The numbers that follow are not calculations or measurements: all are machine-learned estimates of what the specified method would give. Some random noise has been added.

Result for a pair made of a substitutional Ba impurity and a substitutional Br impurity in Si, ML-predicted HSE06 level, binding energy (positive if they attract) (between neutral defects): about 3.0 eV.
In ML-predicted HSE06, the capture energy (drop in energy on adding one neutral interstitial to the neutral cluster) associated with the Ni_i defect bound to a complex of one vacancy and four C on adjoining lattice sites in α-Ge is 1.8 eV.
The value we adopt for the ML-predicted HSE06 Eb (neutral defects, energy cost of separating the pair) of a C–Co defect pair (C_Sn–Co_Sn) in α-SnO (P4/nmm) is about 0.3 eV.
Note that the ML-predicted HSE06 pair binding energy (neutral pair from neutral constituents, positive = bound) for the nickel-lithium pair (Ni$_{\mathrm{i}}$–Li$_{\mathrm{Ge}}$) in zinc-blende Si$_{0.5}$Ge$_{0.5}$ (chemically ordered alloy) is about 3.21 eV.
Estimated segregation energy (energy change on moving the dopant from inside the semiconductor to its most stable interface site) for a single Zn atom replacing Si at the TiAl2 (relaxed from COD 1528043)/Si (111) interface (remark: an idealized interface) (ML-predicted r2SCAN): -2.3 eV.
At the ML-predicted r2SCAN+rVV10 level, the work of separation (relaxed separated slabs minus the joined interface, per unit area, with the impurity on its preferred side) for an interface holding H at 13.3 atoms per nm² between Cu (111) and BaO-terminated cubic perovskite-type BaZrO3 (001) (remark: this method failed a lab check: a work of adhesion's change between two substrates) is 0.9 J m-2.
When Sb (0001) on fluorite-type SrF2 (111) with 4.6 C atoms per square nanometre between them (remark: not checked against measurements) is treated with ML-predicted r2SCAN, the relaxed work of separation (impurity left on the energetically preferred surface) is 0.10 J m-2.
Next is the Br-C pair (Br_{O}–C_{Cu}) in cuprous oxide (Cu2O) (#224), where ML-predicted HSE06 puts the pairing energy (positive = bound) for neutral defects at 0.7 eV.
For reference, the ML-predicted r2SCAN relaxed adhesion energy (work per area to split the interface, minimized over which surface keeps the impurity) for Ni (111) on rock salt-type VN (110) with H at an areal density of 5.1 nm^-2 between them (remark: not checked against measurements) is about 2.6 J m-2.
Based on ML-predicted HSE06, the E_bind (neutral pair from neutral constituents, positive means attraction) for the (V_Ge–Mn_Ge) defect complex in Ge is estimated at 1.56 eV.
ML-predicted r2SCAN | the Cr (110)/antifluorite-type Na2O (111) interface with 0.88 ML of B (remark: not checked against measurements) | relaxed separation work (lower of the values for leaving the impurity on the film or on the substrate) | about 0.99 J m-2
If you need the E_b (neutral pair from neutral constituents, positive if bound) for Al on Ge's site next to interstitial H in zinc-blende SiGe (F-43m, an ordered alloy), ML-predicted HSE06 gives about 2.09 eV.
Evaluating the bulk-to-interface transfer energy (dopant energy at the best interface site minus that in the semiconductor) for an interstitial Zn atom at the SiGe (110) face beneath a layer of C49-TiSi2 (remark: an idealized interface) with ML-predicted r2SCAN gives about -2.21 eV.
Modelling the Hf-Te pair (Hf_i–Te_N) in β-Si3N4 with ML-predicted HSE06, one finds that the binding energy Eb for neutral pair from neutral constituents (positive = bound) is about 0.04 eV.
